Estimates, from a fitted model

Columns: ML-estimated elastic constant C44 [GPa]; ML-estimated volume per atom [Å³/atom]
Nb0.34Mo0.66 = 65, 16.6
PtRe₂ (I4/mcm) = 197, 14.7
Cu₀.₉₃Au₀.₀₇ = 74, 12.1
Fe0.3Mn0.7CO3 (R-3c) = 36.5, 10.3
YNi2B2S = 78, 12.3
Lu₀.₃Yb₀.₇ = 21.5, 38
RbCsCl₂ = 5.6, 36
LuV0.04W0.96O4 = 59, 12.1
RuC = 146, 9.8
FeP₀.₈₅As₀.₁₅ = 130, 12.0
In5SiB2 = 22.9, 19.6
Ti0.2Ni1.8 = 117, 11.3
HgCl₀.₁F₁.₉ = 9.8, 14.6
Cr₁.₁₄Au₃.₈₆ = 52, 16.5
Fe₂Ti₂S₂O₅ = 49.1, 13.1
Al₃Sc₀.₁₇Zr₀.₈₃ = 82, 17.4